Formula, Functional, Interface energy E_int [J m-2]
"TiC on Si(001), with segregated P", ML-DFT (r2SCAN), 0.9
HfNi2Si2 on β-Ga2O3(001), ML-DFT (r2SCAN), 0.1
AlGaAs2(110) covered by Ni3Ge, ML-DFT (r2SCAN), 1.1
Pt3Ga on AlP(110), ML-DFT (r2SCAN), 0.0
Re on c-BN(001), ML-DFT (r2SCAN), 4.6
ScPd on α-Ga2O3(0001), ML-DFT (r2SCAN), -4.0
Ga2AsP(001) covered by LaPd5, ML-DFT (r2SCAN), -0.1
In2AsP(110) covered by V2C, ML-DFT (r2SCAN), 1.3
MoB on AlP(110), ML-DFT (r2SCAN), 1.9
H-terminated diamond(111) covered by ZrCu5, ML-DFT (r2SCAN), 0.5
Ni2P on c-BN(110), ML-DFT (r2SCAN), 3.5
Ga2AsP(110) covered by ScNiGa2, ML-DFT (r2SCAN), 0.6
Cd2SeTe(110) covered by Ti3Rh5, ML-DFT (r2SCAN), 0.9
"Si(100) covered by Pt3Te4, with B segregation", ML-DFT (r2SCAN), 0.4
Ge(100) covered by TiAl, ML-DFT (r2SCAN), 0.4
β-Ga2O3(100) covered by Ta3Sn, ML-DFT (r2SCAN), -0.1
Hf3Rh5 on AlGaAs2(110), ML-DFT (r2SCAN), 0.8
ZnSe(001) covered by NbC, ML-DFT (r2SCAN), 0.6
AlGaN2(000-1) covered by PdH, ML-DFT (r2SCAN), 0.7
"Co2Si on Si(110), with segregated S", ML-DFT (r2SCAN), 0.5
Si(110) covered by Ni3Sn4, ML-DFT (r2SCAN), 0.6
MoNi4 on AlSb(110), ML-DFT (r2SCAN), 0.4
TiRh3 on GaAs(001), ML-DFT (r2SCAN), 0.4
GaAs(100) covered by Yb3Ge5, ML-DFT (r2SCAN), 0.1